Machine-learning estimates

Crystal; Functional; Remark; Formation energy [eV/atom]
amorphous Ag20Se67S13; ML-r²SCAN+rVV10; a learned potential made the glass; 0.08
(ZnO)0.876(In2O3)0.081(SnO2)0.043 glass; ML-r²SCAN+rVV10; a learned potential made the glass; -1.59
amorphous Bi93Zr7 oxide; ML-r²SCAN+rVV10; a learned potential made the glass; -1.47
Mg83H17 glass (1.638 g/cc); ML-r²SCAN+rVV10; a learned potential made the glass; 0.02
(ZrO2)0.67(HfO2)0.231(Lu2O3)0.099 glass; ML-r²SCAN+rVV10; a learned potential made the glass; -3.72
(ZrO2)0.83(HfO2)0.11(SrO)0.06 glass; ML-r²SCAN+rVV10; a learned potential made the glass; -3.67
(Al2O3)0.726(ZnO)0.23(Y2O3)0.044 glass; ML-r²SCAN+rVV10; a learned potential made the glass; -3.09
amorphous B48Te32N20 at 1.970 g/cm³; ML-r²SCAN+rVV10; a learned potential made the glass; -0.13
Sb30Te31S39 glass; ML-r²SCAN+rVV10; a learned potential made the glass; -0.08
Ni21Ge8As9Se62 glass; ML-r²SCAN+rVV10; a learned potential made the glass; -0.21
amorphous Nb57B16P27; ML-DFT (r2SCAN); a learned potential made the glass; -0.58
(HfO2)0.56(TiO2)0.29(ZrO2)0.15 glass; ML-r²SCAN+rVV10; a learned potential made the glass; -3.61
glassy Mo68Zr6Si8P18; ML-DFT (r2SCAN); a learned potential made the glass; -0.17
Hf80H20 glass (at.%, 2.249 g/cc); ML-r²SCAN+rVV10; a learned potential made the glass; -0.02
(SiO2)0.734(B2O3)0.177(K2O)0.089 glass; ML-r²SCAN+rVV10; a learned potential made the glass; -2.80
amorphous In83Ba17 oxide; ML-r²SCAN+rVV10; a learned potential made the glass; -1.95
Te14S86 glass; ML-r²SCAN+rVV10; a learned potential made the glass; 0.11
Si0.71Y0.19Ca0.1O0.757N0.699 glass; ML-r²SCAN+rVV10; a learned potential made the glass; -2.24
(ZnO)0.484(SnO2)0.441(Ga2O3)0.075 glass; ML-r²SCAN+rVV10; a learned potential made the glass; -1.72
amorphous Hf67W33 oxynitride with 33% N; ML-r²SCAN+rVV10; a learned potential made the glass; -2.55
glassy Ni61W20Zr19; ML-DFT (r2SCAN); a learned potential made the glass; -0.08
C53H47 glass (at.%, 2.229 g/cc); ML-r²SCAN+rVV10; a learned potential made the glass; 0.20
Si0.34Al0.34Zr0.32O1.331N0.333 glass; ML-r²SCAN+rVV10; a learned potential made the glass; -2.84
Si20C64H16 glass (at.%, 2.675 g/cc); ML-r²SCAN+rVV10; a learned potential made the glass; 0.40
Ge44Sb28S28 glass; ML-r²SCAN+rVV10; a learned potential made the glass; -0.01
(GeO2)0.77(SiO2)0.23 glass; ML-r²SCAN+rVV10; a learned potential made the glass; -2.01
(ZrO2)0.974(Al2O3)0.026 glass; ML-r²SCAN+rVV10; a learned potential made the glass; -3.64
amorphous La68Si22Mg10 oxynitride with 22% N; ML-r²SCAN+rVV10; a learned potential made the glass; -3.04
Sb32Te62S6 glass; ML-r²SCAN+rVV10; a learned potential made the glass; 0.00
Ge28Sb10Te30Se32 glass; ML-r²SCAN+rVV10; a learned potential made the glass; -0.07
amorphous Si72La17Ti11 oxide; ML-r²SCAN+rVV10; a learned potential made the glass; -3.14
amorphous Si38Ti36Zr26 oxide; ML-r²SCAN+rVV10; a learned potential made the glass; -3.24